Task: estimate the ML-r²SCAN result for orthorhombic NbZrSi4 (Amm2, no. 38).
Answer: elastic modulus c11 293 GPa

Task: estimate the ML-r²SCAN result for trigonal Ag2In4Si (P3m1, no. 156).
Answer: elastic modulus c11 81 GPa

Task: estimate the ML-r2SCAN+rVV10 result for triclinic (C4H4P2)(C6H2O2F4) (P-1, no. 2).
Answer: elastic modulus c11 22 GPa

Task: estimate the ML-r²SCAN result for orthorhombic LaCuSi2 (Cmcm, no. 63).
Answer: elastic modulus c11 168 GPa